Estimated by a model fitted to DFT

With surrogate HSE06, we obtain for W on Hf's site next to interstitial Cu in monoclinic HfO2 (remark: shallow levels aren't counted) a -1/-2 charge-state transition energy above the VBM of 5.02 eV.